Estimates from a network trained on simulations for materials that may not exist (not calculations).

[ML-r²SCAN] Ag2 Fe1 Ga1 Se4 [I-42m], at a temperature of 300 K: lattice thermal conductivity without isotope scattering = 0.92 W/mK